Estimated by a model fitted to DFT

According to estimated HSE06 hybrid DFT, a silicon atom occupying an aluminum lattice site adjacent to a beryllium atom occupying an aluminum lattice site (Si_Al–Be_Al) in rhombohedral LaAlO3 (space group R-3c) has a binding energy (positive if they attract) (Be_Al(-1) + Si_Al(+1) → Be_Al–Si_Al(0)) of 0.27 eV.
According to ML-HSE06 hybrid DFT, a chlorine interstitial defect adjacent to a molybdenum atom occupying a gallium lattice site (Cl_i–Mo_Ga) in Ga1 Sb1 has a binding energy (positive if they attract) (Fermi level at the conduction band's bottom) of 0.27 eV.
At the estimated HSE06 hybrid DFT level, a vanadium interstitial defect adjacent to a chlorine interstitial defect in beta-Ga2O3 shows a binding energy (positive if they attract) (Cl_i(+1) + vanadium_i(+2) → Cl_i–vanadium_i(+3)) of -0.25 eV.
According to surrogate HSE06 hybrid DFT, a titanium atom occupying a zinc lattice site adjacent to a chlorine atom occupying a sulfur lattice site (Ti_Zn–Cl_S) in zinc blende ZnS (space group F-43m) has a binding energy (positive if they attract) (Cl_S(+1) + Ti_Zn(0) → Cl_S–Ti_Zn(+1)) of 0.4 eV.
At the surrogate HSE06 hybrid DFT level, a beryllium interstitial defect adjacent to a sodium atom occupying a tin lattice site (Be_i–Na_Sn) in rutile SnO2 (space group P4_2/mnm) shows a binding energy (positive if they attract) (Na_Sn(-3) + Be_i(+2) → Na_Sn–Be_i(-1)) of 3.63 eV.
At the ML-estimated HSE06 hybrid DFT level, a magnesium atom occupying a hafnium lattice site adjacent to an arsenic atom occupying a hafnium lattice site (Mg_Hf–As_Hf) in ordered Hf0.5Zr0.5O2 (space group Pc) (ordered alloy phase) shows a binding energy (positive if they attract) (As_Hf(-3) + Mg_Hf(-2) → As_Hf–Mg_Hf(-5)) of -0.46 eV.
According to estimated HSE06 hybrid DFT, Mg on B's site next to a vacancy of B in h-BN (space group P63/mmc) has a binding energy (positive if they attract) (Mg_B(-1) + v_B(-1) → Mg_B–v_B(-2)) of 1.32 eV.
According to ML-predicted HSE06 hybrid DFT, an yttrium atom occupying a lanthanum lattice site adjacent to a niobium atom occupying a lanthanum lattice site (Y_La–Nb_La) in A-type La2O3 has a binding energy (positive if they attract) (Nb_La(-1) + Y_La(0) → Nb_La–Y_La(-1)) of 0.16 eV.
At the surrogate HSE06 hybrid DFT level, a fluorine interstitial defect adjacent to an arsenic atom occupying a hafnium lattice site (F_i–As_Hf) in monoclinic HfO2 (space group P2_1/c) shows a binding energy (positive if they attract) (Fermi level at the conduction band's bottom) of -0.21 eV.
At the ML-HSE06 hybrid DFT level, a nickel interstitial defect adjacent to a copper atom occupying a zinc lattice site (Ni_i–Cu_Zn) in O1 Zn1 shows a binding energy (positive if they attract) (Fermi level at the conduction band's bottom) of 0.97 eV.
According to ML-predicted HSE06 hybrid DFT, a vanadium interstitial defect adjacent to a vacant silicon site in α-quartz SiO2 has a binding energy (positive if they attract) (v_Si(-2) + vanadium_i(+1) → v_Si–vanadium_i(-1)) of 6.39 eV.
According to ML-HSE06 hybrid DFT, an iron atom occupying a zirconium lattice site adjacent to a copper atom occupying a silicon lattice site (Fe_Zr–Cu_Si) in O4 Si1 Zr1 (space group I4_1/amd) has a binding energy (positive if they attract) (Fermi level at the valence band's top) of 0.16 eV.
According to surrogate HSE06 hybrid DFT, a hydrogen interstitial defect adjacent to a zinc atom occupying an aluminum lattice site (H_i–Zn_Al) in θ-Al2O3 has a binding energy (positive if they attract) (Fermi level at the conduction band's bottom) of -0.4 eV.
According to ML-estimated HSE06 hybrid DFT, interstitial K next to interstitial Si in diamond cubic Si (space group Fd-3m) has a binding energy (positive if they attract) (Fermi level at the valence band's top) of -0.37 eV.
According to ML-HSE06 hybrid DFT, a carbon interstitial defect adjacent to a beryllium atom occupying an indium lattice site (C_i–Be_In) in bixbyite In2O3 (space group Ia-3) has a binding energy (positive if they attract) (Be_In(-1) + C_i(+2) → Be_In–C_i(+1)) of 2.66 eV.
According to ML-estimated HSE06 hybrid DFT, a vacant carbon site adjacent to antisite silicon on the carbon sublattice (Va_C–Si_C) in 4H-SiC (space group P6_3mc) has a binding energy (positive if they attract) (between neutral defects) of 1.21 eV.